Calculated results with some random noise added

We ran approximate r2SCAN on the phosphorus–vacancy pair moving on the arsenic sublattice in InGaAs2 (P-4m2) (ordered zinc-blende, charge state +1) and found that its migration barrier within the (0 0 1) plane is 2.49 eV.
When the fluorine–vacancy pair moving on the nitrogen sublattice in disilicon dinitride oxide (Cmc2_1) (orthorhombic, charge state +3) is calculated with approximate r2SCAN (remark: r2SCAN's barrier changed by -0.31 eV from the smaller supercell to the larger, so it may not be converged in the cell's size; The guest and the vacancy have formal charges of one sign, so they may repel, and be kept together only by the definition; At the highest saddle the closed shell isn't the lowest electronic state), the migration barrier E_m in the [0 1 0] direction is 4.6 eV.
We ran approximate r2SCAN on S migration by the vacancy mechanism in LiTaO3 (R3c) (rhombohedral, on O's site, paired with a vacancy of O, charge +2) (remark: The lowest form's or the saddle's largest moves, in the smaller cell and then in HSE06, add up to over 0.8 Å, so HSE06's value is less sure) and found that its migration barrier within the (0 0 1) plane is 1.15 eV.
When Ge_{i} diffusion in aluminum oxide (C2/m) (θ-phase, charge state +4) is calculated with approximate r2SCAN (remark: In r2SCAN a form with the displaced host atom further from the guest, or the host further rearranged, lies up to 0.2 eV below the lowest compact form), the migration barrier E_m in the [0 1 0] direction is 1.73 eV.